About these data: all values are estimated by a machine-learned model of the named method and are neither calculated nor measured. Some random noise has been added.

For interstitial gold in the interfacial region of Au (fcc)/Si (111) (remark: an idealized interface), the dopant segregation energy (best interface site relative to the semiconductor interior, negative if the interface is preferred) at the ML-predicted r²SCAN level of theory is -2.06 eV.
For a substitutional beryllium atom at an interface site in the La/Si (111) stack (remark: an idealized interface), the segregation energy (best interface site versus semiconductor bulk, negative values favour pile-up) expected from ML-predicted r²SCAN is about -1.9 eV.
Using ML-predicted r2SCAN+rVV10, we find that the relaxed work of separation (impurity left on the energetically preferred surface) for the Cu (001)/TiSi-terminated Mn5Si3-type Ti5Si3 (0001) interface with 5.2e14 atoms/cm² of nitrogen (remark: this method has passed no lab check, and failed one on pairs that react) is about 2.5 J/m2.
The ML-predicted HSE result for the sequential binding energy (energy with which the preformed neutral cluster holds one further neutral interstitial) of the defect in diamond cubic Si made by adding one boron atom in an interstitial position to the GaV complex is 6.9 eV.
For the work of separation (relaxed separated slabs minus the joined interface, per unit area, with the impurity on its preferred side) of an interface holding phosphorus at 0.83 monolayer coverage between Cu (001) and WC-terminated ζ-Fe2N-type W2C (110) (remark: not checked against measurements), ML-predicted r²SCAN yields 1.59 J/m2.
What does ML-predicted HSE give for the E_bind (neutral pair from neutral constituents, positive means attraction) of an oxygen dopant on a carbon site neighboring a chlorine dopant on a carbon site in 4H-silicon carbide (P63mc, no. 186)? 2.0 eV.
Next is a pair made of the H interstitial and Na incorporated on the Si sublattice in zinc-blende SiGe (#216, ordered alloy structure), where ML-predicted HSE puts the binding energy (positive if they attract) (between neutral defects) at 2.3 eV.
[ML-predicted HSE] The total binding energy (neutral cluster relative to all its separate neutral parts, positive if bound) for a cluster of two Sb and one N substituted next to a vacancy in Si is about 5.4 eV.
Q: What is the ML-predicted HSE E_bind (energy released on pairing) for neutral defects for a complex of an interstitial chromium atom and cobalt at the germanium position in zinc-blende Si0.5Ge0.5 (alloy with ordered site occupancy)? A: 1.8 eV.
Evaluating the relaxed separation energy per unit area for In (101) on ZrO2 (101) (tetragonal zirconia type) with hydrogen at a dose of 7.9e14 cm^-2 trapped beneath the film (remark: not checked against measurements) with ML-predicted r²SCAN gives 0.0 J/m2.
Evaluating the best-site segregation energy for antimony at a site normally held by Si placed at the Ni3Ge-on-Si (001) interface (remark: an idealized interface) with ML-predicted r²SCAN gives about -0.35 eV.
In the ML-predicted HSE description of a defect pair of interstitial platinum and interstitial silver (Pt_i–Ag_i) in 2H-tungsten diselenide, the binding energy (positive if they attract) (between neutral defects) is 0.6 eV.
What does ML-predicted r²SCAN give for the relaxed separation work (lower of the values for leaving the impurity on the film or on the substrate) of Pd (111) bonded to delafossite-type PtCoO2 (01-12) with boron at a coverage of 0.62 ML in between (remark: not checked against measurements)? about 1.90 J/m2.
ML-predicted r²SCAN interface segregation energy (lowest-energy interface site minus semiconductor bulk site) for a substitutional beryllium atom at the buried interface of NbN (rock salt)-covered Ge (001) (remark: an idealized interface): -0.1 eV.
